Estimates for ideal, clean interfaces

When Co2MnSn(110) grown on Mo2N(001) is calculated with estimated r²SCAN+rVV10, the ideal work of separation is 3.4 J/m2.
When Ta2C(0001) grown on TaS2(0001) is calculated with estimated r²SCAN+rVV10, the ideal work of separation is 2.8 J/m2.
We ran estimated r²SCAN+rVV10 on LaGa2(10-11) grown on CsCl(110) (remark: this method failed a lab check: work of separation) and found that its ideal work of separation is 0.6 J/m2.
When hexagonal CuAlO2(10-10) grown on BaSrTi2O6(110) [perovskite (100)] is calculated with estimated r²SCAN+rVV10, the ideal work of separation is 1 J/m2.
We ran estimated r²SCAN+rVV10 on V3B4(110) grown on PrSF(001) (remark: this method failed a lab check: work of separation) and found that its ideal work of separation is 1.5 J/m2.
We ran estimated r²SCAN+rVV10 on P63/mcm Zr5Si3(0001) on P63/mmc Ti2InN(0001) and found that its ideal work of separation is 4.1 J/m2.
We ran estimated r²SCAN+rVV10 on Sb2AsS2(20-1) grown on LiCl(100) and found that its ideal work of separation is 0.3 J/m2.
When Cu2HgSiSe4(010) grown on Se(10-10) is calculated with estimated r²SCAN+rVV10, the ideal work of separation is 0.2 J/m2.
We ran estimated r²SCAN+rVV10 on Zr(0001) on YAlO3(010) (orthorhombic perovskite structure) (remark: this method failed a lab check: a work of adhesion's change between two substrates) and found that its ideal work of separation is 3.1 J/m2.
When TiIr3(100) grown on hexagonal NbN(10-10) is calculated with estimated r²SCAN+rVV10, the ideal work of separation is 3.8 J/m2.
We ran estimated r²SCAN+rVV10 on CaTi2O4(021) grown on Cu(111) and found that its ideal work of separation is 2.6 J/m2.
We ran estimated r²SCAN+rVV10 on La2BiO2(101) grown on Pt2Ge(10-10) and found that its ideal work of separation is 1.8 J/m2.